Approximate values from a learned model for materials that may not exist:

ML-r2SCAN+rVV10 shifted to the HSE06 gap run on orthorhombic Rb3WO(SH)S3 [Pmn2_1] finished: predicted onset–gap separation (E_onset − E_gap) = 0.114 eV
ML-r2SCAN run on orthorhombic Sc8CAl3Se3 [Pnnm] finished: lowest principal unscreened plasma frequency = 1.32 eV